Approximate values: calculated results with some random noise added.

We consider Ge(i) diffusion in cuprite Cu2O (q=+2), for which the approximate HSE06 ΔE_m for 3D migration is about 0.29 eV.
For Ge(i) diffusion in cuprite Cu2O (q=+2), the ΔE_m for 3D migration at the approximate r2SCAN level of theory is 0.47 eV.
Within the approximate r2SCAN approximation, the migration barrier E_m in the [0 0 1] direction for He(i) diffusion in WC-type TaN takes the value 1.2 eV.
In this work, the migration barrier E_m in the [0 0 1] direction for Cr(i) diffusion in β-Si3N4 (q=+2, unpaired electrons: 4) at the approximate HSE06 level is about 0.07 eV.
Here the ΔE_m for 3D migration for Ge(i) diffusion in bixbyite Sc2O3 (q=+4) is given by approximate HSE06 as 1.5 eV.
At the approximate HSE06 level, the ΔE_m for 3D migration for diffusion of the C(N)-V(N) complex in zinc-blende BN (q=0) is about 7.3 eV.
